None of the values below was calculated or measured; each is a machine-learned estimate of what the named method would yield. Some random noise has been added.

ML-HSE06 neutral-state binding energy for the first-neighbour pair formed by interstitial Sc and one Re atom in place of a host Si atom in SiGe, ordered as zinc blende (the real alloy is random): 1.7 eV.
We consider the Co interstitial next to interstitial Ru in germanium (remark: all defects neutral), for which the ML-HSE06 pair binding energy is 1.37 eV.
Evaluating the trap binding energy (last interstitial only, all species neutral, positive if trapped) for interstitial C attached to the dopant-decorated vacancy Be2V in Si (Fd-3m) with ML-HSE06 gives 4.99 eV.
Applied to a defect pair in Ge with a substitutional Cl atom next to an extra Ta atom between lattice sites (remark: all defects neutral), ML-HSE06 gives the pair binding energy as about 2.39 eV.
